- BaZnSnSe$_4$ in P3$_1$: ML-r2SCAN shifted to the HSE06 gap threshold energy for direct absorption of 10 per micrometer 2.98 eV